Surrogate-model predictions

According to ML-predicted HSE, the Hf_Al–Be_Al center in θ-aluminum(III) oxide has an E_bind for (Be_Al-Hf_Al)⁰ formed from Be_Al¹⁻ + Hf_Al¹⁺ (positive means attraction) of 0.73 eV.